# Output of a DFT surrogate for materials that may not exist (not calculations)

YbPdAl (Pnma), single Al ↔ Pd site swap, charge: 0 by ML-r²SCAN => formation energy of a close antisite pair 0.97 eV